Surrogate-model predictions

Compound	Case	Functional	Charge-conserving binding energy for Be_Si(-2) + Fe_C(+1) → Be_Si–Fe_C(-1) [eV]
4H-SiC	Be_Si substitutional defect immediately neighbouring Fe substituting for C	ML-estimated HSE06	2.63